Machine-learning estimates, not calculations

[ML-r²SCAN+rVV10] I4/mmm Y2BiO2(001) on P4mm BaTiO3(100) (remark: this method failed a lab check: work of separation): work of separation = 2.79 J/m²
[ML-r²SCAN+rVV10] orthorhombic Gd₃NbO₇(100)/cubic cesium hexachloroplumbate(IV) (110) interface: work of separation = 1.56 J/m²
[ML-r²SCAN+rVV10] F-43m GaP(110) on R-3m Cs2O(10-14): work of separation = 0.47 J/m²
[ML-r²SCAN+rVV10] monoclinic molybdenum dioxide (101̄)/orthorhombic Hf₃AlN(001) interface: work of separation = 2.8 J/m²
[ML-r²SCAN+rVV10] cubic YMg(100)/orthorhombic sodium magnesium fluoride (010) interface (remark: this method failed a lab check: work of separation): work of separation = 1.33 J/m²
[ML-r²SCAN+rVV10] orthorhombic dinickel silicide (001)/cubic zinc thioaluminate (110) interface (remark: this method failed a lab check: work of separation): work of separation = 1.37 J/m²
[ML-r²SCAN+rVV10] tetragonal molybdenum dioxide (101)/orthorhombic neodymium orthoborate (100) interface (remark: this method failed a lab check: work of separation): work of separation = 1.6 J/m²
[ML-r²SCAN+rVV10] cubic gold(111)/orthorhombic strontium metatantalate (100) interface (remark: this method failed a lab check: work of separation): work of separation = 0.6 J/m²
[ML-r²SCAN+rVV10] hexagonal SrPd₅(101̄0)/tetragonal TaNi₂(110) interface: work of separation = 4.28 J/m²
[ML-r²SCAN+rVV10] tetragonal titanium aluminide (110)/tetragonal zinc tin phosphide (100) interface (remark: this method failed a lab check: work of separation): work of separation = 2.12 J/m²
[ML-r²SCAN+rVV10] rhombohedral bismuth(011̄2)/tetragonal palladium sulfide (001) interface (remark: this method failed a lab check: work of separation): work of separation = 1.13 J/m²
[ML-r²SCAN+rVV10] hexagonal LaGa₂(101̄1)/cubic ThRh₃(100) interface: work of separation = 3.9 J/m²
[ML-r²SCAN+rVV10] hexagonal Ti₂AlC(0001)/cubic TiRu(110) interface: work of separation = 4.73 J/m²
[ML-r²SCAN+rVV10] cubic Co₂FeAl(111)/tungsten(111) [Pm3̄n] interface: work of separation = 6.55 J/m²
[ML-r²SCAN+rVV10] cubic SmRh(100)/cubic erbium arsenide (100) interface: work of separation = 2.42 J/m²
[ML-r²SCAN+rVV10] P6/mmm YSi2(10-11) on P63/mmc NiSb(10-10): work of separation = 1.36 J/m²
[ML-r²SCAN+rVV10] orthorhombic SrCaSn(001)/orthorhombic calcium titanate (010) interface: work of separation = 1.36 J/m²
[ML-r²SCAN+rVV10] tetragonal Nb₃B₂(111)/trigonal lanthanum oxide (0001) interface (remark: this method failed a lab check: work of separation): work of separation = 1.84 J/m²
[ML-r²SCAN+rVV10] P63/mcm Y5Si3(0001) on P4/mmm CuAu(001): work of separation = 3.41 J/m²
[ML-r²SCAN+rVV10] tetragonal iron platinum (001)/hexagonal Hf₅Si₃(0001) interface: work of separation = 4.45 J/m²
[ML-r²SCAN+rVV10] orthorhombic Cu₃Sn(100)/hexagonal neodymium(0001) interface: work of separation = 2.39 J/m²
[ML-r²SCAN+rVV10] cubic ZrCoBi(100)/orthorhombic iron diarsenide (101) interface: work of separation = 2.83 J/m²
[ML-r²SCAN+rVV10] cubic dysprosium dihydride (111)/cubic beryllium carbide (111) interface (remark: this method failed a lab check: work of separation): work of separation = 1.06 J/m²
[ML-r²SCAN+rVV10] cubic TmTl(100)/cubic aluminum(100) interface: work of separation = 2.28 J/m²